Wherever a method is named below, the value is a machine-learned estimate of what it would give, not a calculation or measurement. Some random noise has been added.

Surrogate HSE06 complex binding energy (sum of the two neutral formation energies minus that of the neutral pair) for one Li atom in an interstitial position immediately neighbouring interstitial C in θ-Al2O3: 3.17 eV.
Turning to C at a site normally held by Si paired with the Cu_i defect at nearest-neighbour distance in SiGe, ordered as zinc blende (the real alloy is random), the surrogate HSE06 neutral-pair binding energy amounts to about 0.39 eV.
Q: What is the surrogate r2SCAN+rVV10 work of separation (relaxed separated slabs minus the joined interface, per unit area, with the impurity on its preferred side) for the Ca(111)/N-ended ε-Fe2N-type Ta2N(11-21) junction incorporating 0.25 ML of C (remark: this method has passed no lab check, and failed one on pairs that react)? A: 1.6 J/m².
Density functional theory with surrogate HSE06 puts the neutral binding energy (referenced to the two isolated neutral defects, positive if pairing is favoured) for the P-on-O substitution in the first coordination shell of Te occupying one O site in hexagonal La2O3 at -0.2 eV.
The table lists the surrogate HSE06 sequential binding energy (energy with which the preformed neutral cluster holds one further neutral interstitial) for a single Pd interstitial trapped by a vacancy with three N on neighbouring lattice sites in germanium as 1.7 eV.
With surrogate HSE06, the pair binding energy (neutral charge states, negative if unbound) for a single Mn interstitial immediately neighbouring a substitutional C atom in silicon is about 0.68 eV.
Question: For one O atom in an interstitial position sitting between the Ca5Ge3 film and the Si(110) surface (remark: an idealized interface), what is the interfacial segregation energy in surrogate r2SCAN? Answer: -2.1 eV.
Based on surrogate r2SCAN, the film-substrate work of separation (including relaxation, with the impurity remaining on the surface where it is more stable) for the Ce(111)/delafossite-type PtCoO2(11-20) interface after the addition of 6.9 Ti atoms per square nanometre (remark: not checked against measurements) is estimated at about 3.01 J/m2.
For a system consisting of a complex of Ag occupying one Ge site and interstitial Ta at nearest-neighbour separation in Ge (Fd-3m), the surrogate HSE06 binding energy (separated minus paired, all defects neutral) is about 2.0 eV.
With the surrogate r2SCAN+rVV10 functional, the relaxed film-substrate work of separation for a layer of K(110) on a substrate of TaN-ended TaN(10-11) (tungsten carbide structure) with Mn at a dose of 1.3e15 cm^-2 sandwiched between them (remark: this method has passed no lab check, and failed one on pairs that react) works out to about 1.55 J/m².
System: the complex formed when the Pd interstitial joins the Sn3V complex in germanium; functional: surrogate HSE06; trapping energy (energy released when the neutral cluster binds one more neutral interstitial): 1.7 eV.
The entry for an interstitial F atom placed at the NiSi-on-SiGe(001) interface (remark: an idealized interface) records the surrogate r2SCAN dopant segregation energy as about -1.2 eV.
For a monovacancy with two Bi substituted in its first shell in germanium with an interstitial Na atom attached (remark: all defects neutral), surrogate HSE06 gives the binding energy of the added interstitial as 0.8 eV.
The predicted pairwise binding energy for a complex of a single Mg atom replacing Ge and interstitial O at nearest-neighbour separation in SiGe (remark: all defects neutral), using surrogate HSE06, is 1.8 eV.
Evaluating the neutral-state binding energy for F at a site normally held by P and an interstitial Pd atom in adjacent positions in the InP (F-43m) lattice with surrogate HSE06 gives 1.75 eV.
The surrogate HSE06 functional places the defect-pair binding energy (all species neutral, positive for attraction) for SiGe containing Nb at an interstitial site and a single N atom replacing Si as nearest neighbours at about 2.5 eV.
Surrogate HSE06 predicts the defect-pair binding energy (all species neutral, positive for attraction) for Co at an interstitial site adjacent to Au at an interstitial site in silicon to be about 1.1 eV.
